Properties predicted by machine learning for possibly hypothetical materials (not first-principles results).

With ML-DFT-r2SCAN, we obtain for Al9O(TeO6)4(OH) (space group Cm) an ε_∞ of 3.31. With ML-DFT-HSE06, we obtain for ScIrCl6 (space group C2) an estimated electronic band gap of 3.58 eV. Calculations on monolayer MoSi2N4 on VS2 with ML-r2SCAN+rVV10 yield a work per unit area to rigidly separate the interface of 0.32 J/m2. Calculations on the Ag(111)/WS₂ monolayer junction with ML-r2SCAN+rVV10 with HSE06 band edges (remark: this method failed a lab check) yield an n-type Schottky barrier height of 0.42 eV. With ML-DFT-r2SCAN, we obtain for the (101̄1) surface of ThCoSi (space group P6₃/mmc) a work function φ of 3.26 eV. With ML-DFT-r2SCAN, we obtain for amorphous Sr39Si32Ti29 oxide (remark: a learned potential made the glass) a ΔE_form of -3.19 eV per atom. Calculations on Hf₂Sb₁₅Pd₁₆ (space group Cmmm) with ML-r2SCAN+rVV10 yield a bulk elastic modulus of 120 GPa. With ML-r2SCAN+U, we obtain for Cu and K on each other's sites in K2Cu4O3 (space group I4/mmm) (charge: 0) a formation energy of a pair of neighbouring anti-site defects of 2.05 eV.